* Ca2 Cs5 N1 (space group R-3m): ML-DFT (r2SCAN) phonon-limited resistivity at 300 K 26.4 μΩ cm
* Cu14 Mn1 Pd1 (space group Amm2): ML-DFT-PBEsol phonon-limited resistivity at 300 K 5.6 μΩ cm
* La3 Mg2 Sr9 Zn2 (space group Cmcm): ML-DFT (r2SCAN) phonon-limited resistivity at 300 K 160 μΩ cm
* Al4 Si6 Y1 (space group I-42m): ML-PBEsol with spin–orbit coupling phonon-limited resistivity at 300 K 36.5 μΩ cm
* Al6 Hf4 Lu3 Mg1 Pt1 Tb2 (space group Pmmn): ML-DFT (r2SCAN) phonon-limited resistivity at 300 K 88 μΩ cm
* TaMo (space group P222): ML-DFT (r2SCAN) phonon-limited resistivity at 300 K 9.5 μΩ cm
* Ca1 O6 Ru2 Sr1 (space group Pmc21): ML-DFT (r2SCAN) phonon-limited resistivity at 300 K 61 μΩ cm
* Al1 Fe14 Zn1 (space group P4/mmm): ML-DFT (r2SCAN) phonon-limited resistivity at 300 K 19.9 μΩ cm
* GaGe3 (space group I4/mmm): ML-DFT (r2SCAN) phonon-limited resistivity at 300 K 16.1 μΩ cm
* B10 Nd2 Ni1 (space group Pbam): ML-DFT (r2SCAN) phonon-limited resistivity at 300 K 22.7 μΩ cm
* As1 Y2 Zn1 (space group P21/m): ML-DFT (r2SCAN) phonon-limited resistivity at 300 K 61 μΩ cm
* C1 Fe3 In1 Ir2 N2 Sr12 (space group P4/mmm): ML-DFT (r2SCAN) phonon-limited resistivity at 300 K 75 μΩ cm
* Cu1 Ga2 Mn1 Rh2 Ta2 (space group P-4m2): ML-DFT (r2SCAN) phonon-limited resistivity at 300 K 48 μΩ cm
* Ho1 Mn1 Si1 (space group Pnma): ML-DFT (r2SCAN) phonon-limited resistivity at 300 K 130 μΩ cm
* B1 Co32 Si15 (space group Pm): ML-DFT-PBEsol phonon-limited resistivity at 300 K 85 μΩ cm
* YRuCu (space group R-3m): ML-DFT (r2SCAN) phonon-limited resistivity at 300 K 45.4 μΩ cm